compound & symmetry & case & functional & remark & E$_{form}$ at the VBM (q = -1) [eV] \\
\hline
YInO$_4$ & I4$_1$/amd, #141 & Zr$_\text{Y}$ center, at the chemical potential limit most favorable to the defect & ML-r2SCAN with HSE06 band edges & further charges may be stable & 4.8 \\
TiSnS$_4$ & Cm, #8 & P$_\text{S}$ center, at the chemical potential limit most favorable to the defect & ML-r2SCAN with HSE06 band edges & further charges may be stable & 2.3 \\